Surrogate-model predictions

the Cr3C2(101)/Sr2TiO4(110) interface was studied in ML-estimated r²SCAN+rVV10 (remark: this method failed a lab check: work of separation), where its work of separation (WoS) equals 1.53 J/m^2.

Within ML-estimated r²SCAN+rVV10, P41212 Ti5Si4(001) on R-3m CuGaO2(01-12) (remark: this method failed a lab check: work of separation) is found to have a work of separation (WoS) of 1.68 J/m^2.

the body-centered cubic W(100)/FeNi(001) interface was studied in ML-estimated r²SCAN+rVV10, where its work of separation (WoS) equals 5.15 J/m^2.

P63mc MoN(11-20) on Pnma LaBO3(011) was studied in ML-estimated r²SCAN+rVV10 (remark: this method failed a lab check: work of separation), where its work of separation (WoS) equals 1.76 J/m^2.

Pm-3m HoHg(111) on Pm-3m TiTc(100) was studied in ML-estimated r²SCAN+rVV10, where its work of separation (WoS) equals 3.56 J/m^2.

the CoAl(110)/Sr3As4(110) interface was studied in ML-estimated r²SCAN+rVV10 (remark: this method failed a lab check: work of separation), where its work of separation (WoS) equals 1.46 J/m^2.

Within ML-estimated r²SCAN+rVV10, the MgAl2O4(100)/MgS(100) interface is found to have a work of separation (WoS) of 1.3 J/m^2.

the Hf3Ge2(110)/Lu2Sn2O7(110) interface was studied in ML-estimated r²SCAN+rVV10 (remark: this method failed a lab check: work of separation), where its work of separation (WoS) equals 2.86 J/m^2.

the ZnF2(100)/Mg2Si(110) interface was studied in ML-estimated r²SCAN+rVV10, where its work of separation (WoS) equals 1.71 J/m^2.

the Ba2ZrO4(001)/Li3Sb(100) interface was studied in ML-estimated r²SCAN+rVV10, where its work of separation (WoS) equals 1.1 J/m^2.

Within ML-estimated r²SCAN+rVV10, P63/mmc Lu(0001) on I4/mcm CuAl2(101) is found to have a work of separation (WoS) of 3.09 J/m^2.

the Bi4Se3(0001)/SrGa4(101) interface was studied in ML-estimated r²SCAN+rVV10, where its work of separation (WoS) equals 0.84 J/m^2.

Within ML-estimated r²SCAN+rVV10, the body-centered cubic W(110)/Hf2Si(101) interface is found to have a work of separation (WoS) of 4.26 J/m^2.

P4/mmm TiAl(001) on I4/m Ga2Te5(100) was studied in ML-estimated r²SCAN+rVV10 (remark: this method failed a lab check: work of separation), where its work of separation (WoS) equals 2.75 J/m^2.

Within ML-estimated r²SCAN+rVV10, the TaB2(0001)/LaPd3(111) interface is found to have a work of separation (WoS) of 3.97 J/m^2.

the Rb2Te(110)/RbTbSe2(10-14) interface was studied in ML-estimated r²SCAN+rVV10, where its work of separation (WoS) equals 0.32 J/m^2.

Within ML-estimated r²SCAN+rVV10, the CdP2(100)/Ga2AsP(100) [zincblende (110)] interface is found to have a work of separation (WoS) of 1.05 J/m^2.

the WSi2(110)/ScPd3(110) interface was studied in ML-estimated r²SCAN+rVV10, where its work of separation (WoS) equals 3.91 J/m^2.

Within ML-estimated r²SCAN+rVV10, P63/mmc AuSn(10-11) on Pm-3m RuAl(100) is found to have a work of separation (WoS) of 3.88 J/m^2.

Within ML-estimated r²SCAN+rVV10, I4/m Ti4O5(101) on P-6m2 GaSe(0001) (remark: this method failed a lab check: work of separation) is found to have a work of separation (WoS) of 1.47 J/m^2.

Within ML-estimated r²SCAN+rVV10, the V2C(110)/K2PdCl4(001) interface (remark: this method failed a lab check: work of separation) is found to have a work of separation (WoS) of 2.03 J/m^2.

the YGe(010)/Pd2B(010) interface was studied in ML-estimated r²SCAN+rVV10, where its work of separation (WoS) equals 2.6 J/m^2.

the NbP(103)/TiO(001) interface was studied in ML-estimated r²SCAN+rVV10, where its work of separation (WoS) equals 2.45 J/m^2.

Within ML-estimated r²SCAN+rVV10, Tl(0001) on Nb-ended Nb2AlC(0001) (211 MAX structure) (remark: this method has passed no lab check, and failed one on pairs that react) is found to have an interfacial cleavage energy of 2.4 J/m^2.